Machine-learning estimates (not simulated directly)

Sc5Al2Si2 (space group #64)
functional: ML-r²SCAN
reflectance (450 nm): 45.1 %

HoCuGe (space group #194)
functional: ML-r²SCAN
plasmonic quality −ε1/ε2 at 633 nm: 0.41